# Machine-learning estimates

## RbH18RuC6Cl4O8 [R-3]
ML-r²SCAN+rVV10 shifted to the HSE06 gap results
direct absorption at 589 nm: 0 per μm